Approximate values: calculated results with some random noise added.

With approximate HSE06, the pair binding energy (Ga_Hf^{-1} + Sr_Hf^{-2} ⇌ (Ga_Hf–Sr_Hf)^{-3}, positive means attraction) for the Ga_Hf–Sr_Hf center in monoclinic ordered Hf0.5Zr0.5O2 (#7, ordered arrangement of the alloy atoms) is about 0.31 eV.
In this work, the hole injection barrier for the TaSi2/Si(001) interface, with interfacial Zn (remark: this method failed its lab check) at the approximate r2SCAN with HSE06 band edges level is 0.5 eV.
The approximate PBE0 data give the transition level ε(+1/0) measured from the VBM for Ge on Si's site next to a vacancy of N in β-Si3N4 (P63/m) as 3.15 eV.
Approximate HSE06 puts the pair binding energy (Fermi energy at mid-gap, positive means attraction) for the V_O–V_O center in monoclinic indium gallium zinc oxide (InGaZnO4) (#10, ordered arrangement of the alloy atoms) (remark: v_O–v_O(+4) may not be converged) at about -0.55 eV.
The predicted highest saddle-point energy for solute jumps for diffusion of the Cl_O-V_O complex in zircon-type hafnium(IV) silicate (+3 charge state), using approximate r2SCAN, is 2.88 eV.
Q: What is the approximate r2SCAN lowest obtained energy ΔE_min at 4.34 Å defect spacing and charge 0, measured from the closest-pair configuration for the Be_Ga–Si_Ga center in beta-gallium sesquioxide (#12)? A: about 0.0 eV.
